Estimates, from a fitted model

Columns: ML-estimated Debye temperature [K]; ML-estimated bulk modulus [GPa]
Cd41Mo8: 211 70
Mo2 Ni1: 440 260
YbNdMn3Te2Se4: 206 48.2
LaNi3As2: 334 123
Ca₀.₃₂Sr₀.₆₈Pd₃P: 231 112
Bi7 Eu3 O21 Se12: 226 59
Co1 Sb1 Sr1: 248 56
Si41Ni8: 533 120
Pd15Pt2S15: 275 126
Ag1 Cr1 Rb1 Te3: 141 26.7
ordered In₀.₅Ga₀.₅: 159 47.0
O3 Sc1: 598 131
B1 Ir1 Ta1: 319 314
As1 Gd1 Pd2: 205 113
Pt1 S1 Si1: 389 178
Cd3Cu2Sb10: 200 49.9
SrRh4P12: 495 155
Ba3 Te5: 159 28.9
B2 Ca1 Ge2 O8: 563 103
La1 Sn6 V6: 386 115
Zn₀.₉₈Cu₀.₀₂O: 419 141
Ta5Ni4As4: 322 196
Sc1.55Co2Pt0.45: 359 146
SrBi2: 148 40.4